Output of a DFT surrogate (not calculations):

compound	space group	case	method	remark	result
face-centered cubic zinc metal	-	dilute Ba dopant	ML-r2SCAN	-	ΔH_sol (elemental solute reference) 2.59 eV
crystalline Zr3Sr on amorphous HfO2	-	-	ML-r2SCAN	a learned potential made the glass	unrelaxed W_sep 3.48 J/m2
ZrC (100)/1L-SnS junction	-	-	ML-r2SCAN+rVV10	-	unrelaxed work of adhesion 0.91 J/m2
Li9Mn3Si3B2C	P-6m2	-	ML-r2SCAN	-	compression modulus 58 GPa
Y3Ni2Zn2	Pbcm	(010) slab	ML-r2SCAN	-	workfunction 3.36 eV
a-Si0.67Zr0.26Ti0.07O2	-	-	ML-r2SCAN+rVV10	a learned potential made the glass	formation energy per atom -3.14 eV atom⁻¹
bismuth orthotantalate	P2_1/c	interstitial H, under the most favorable growth conditions for the defect	ML-r2SCAN with HSE06 band edges	further charges may be stable	formation energy ΔEf with the Fermi level at the center of the bandgap 0.18 eV
CaLaMgTaN5	P-1	-	ML-r2SCAN	-	static k value 18.1
a-Si0.05As0.26Se0.69	-	-	ML-r2SCAN+D3	a learned potential made the glass	predicted energy gap excluding band tails 1.73 eV
Y5Si4	P2_1/c	-	ML-r2SCAN	-	E_f -0.83 eV atom⁻¹
K2Co2Ge2O7(O2)	P-1	-	ML-r2SCAN	-	E_f -1.53 eV atom⁻¹
Ir2NiMg	Pmmm	-	ML-PBEsol	-	compression modulus 226 GPa
Na2SrPa2O7	I4/mmm	-	ML-r2SCAN	-	mh 1.68 m0
Cr3Sn electrode on amorphous ZrO2	-	-	ML-r2SCAN	a learned potential made the glass; this method failed a lab check	effective work function of the metal on the dielectric 4.20 eV
amorphous Sb17Ge11Ga7Se65	-	-	an ML model of a learned potential	-	density 4.67 g cm⁻³
SiC (100) (F-43m)/ZnAl2S4 (100) stack	-	-	ML-r2SCAN+rVV10 with HSE06 band edges	-	valence band discontinuity ΔEv (positive if higher in the film) 0.42 eV